Ba2InV3O11 in P21/c, monoclinic by ML-r2SCAN => r2SCAN gap without the coupling 3.67 eV
Cs2RuTe3O12 in R-3m, rhombohedral by ML-r2SCAN => r2SCAN gap without the coupling 0.77 eV
O13H16S5 in P21, monoclinic by ML-r2SCAN => r2SCAN gap without the coupling 4.03 eV
K2ZnCr4O14·2H2O in P-1, triclinic by ML-r2SCAN => r2SCAN gap without the coupling 2.87 eV
BaAg2SnTe3Se in P1, triclinic by ML-r2SCAN => r2SCAN gap without the coupling 0.29 eV
RbTlB2Br8 in R-3, rhombohedral by ML-r2SCAN => r2SCAN gap without the coupling 4.74 eV
BaTaO2N in Pmc21, orthorhombic by ML-r2SCAN => r2SCAN gap without the coupling 1.59 eV
Li3Cd2In8P9S6 in P1, triclinic by ML-r2SCAN => r2SCAN gap without the coupling 1.20 eV